This document contains no calculations or measurements, only machine-learned estimates of what each named method would give. Some random noise has been added.

As for the Ta–B complex (Ta_i–B_Ge) in zincblende Si0.5Ge0.5 (ordered alloy phase), the complex binding energy (positive = bound) for neutral pair from neutral constituents with ML-predicted HSE06 comes out at 1.42 eV.
For the binding energy E<sub>b</sub> for neutral pair from neutral constituents (positive if bound) of an Al interstitial adjacent to As incorporated on the Si sublattice (Al<sub>i</sub>–As<sub>Si</sub>) in zinc-blende SiGe (F-43m, no. 216, ordered alloy), ML-predicted HSE06 yields about 0.58 eV.
Method: ML-predicted HSE06; property: interstitial-to-cluster binding energy; structure: the vacancy-centred As4V cluster in diamond-cubic Ge (Fd-3m) after capturing interstitial tantalum (remark: all defects neutral); value: 2.2 eV.
For the capture energy (drop in energy on adding one neutral interstitial to the neutral cluster) for the gold interstitial bound to a vacancy with four Ga on neighbouring lattice sites in diamond-cubic Ge, the ML-predicted HSE06 value is 4.43 eV.
ML-predicted HSE06 | interstitial nitrogen bound to a dopant-vacancy complex of composition Si2V in diamond-cubic Ge (Fd-3m) | interstitial trapping energy (energy before capture minus energy after, neutral charge states throughout) | 4.13 eV
For a system consisting of a defect pair of palladium replacing germanium and niobium replacing germanium (Pd$_{\mathrm{Ge}}$–Nb$_{\mathrm{Ge}}$) in zinc blende Si$_{0.5}$Ge$_{0.5}$ (F$\bar{4}$3m, ordered alloy), the ML-predicted HSE06 pair binding energy for neutral pair from neutral constituents (positive = bound) is 1.8 eV.
Result for the Ca–Au complex (Ca_Si–Au_i) in elemental silicon, ML-predicted HSE06 level, binding energy (positive if they attract) (between neutral defects): about 2.7 eV.
System: an interstitial zinc atom trapped by the Te2V cluster in α-Ge (remark: all defects neutral); functional: ML-predicted HSE06; stepwise interstitial binding energy: 3.0 eV.
